Machine-learning estimates, not calculations

With ML-predicted r2SCAN+rVV10, we obtain for P6/mmm BaAg5(0001) on P-3m1 HfTe2(0001) a work of separation of 0.87 J/m².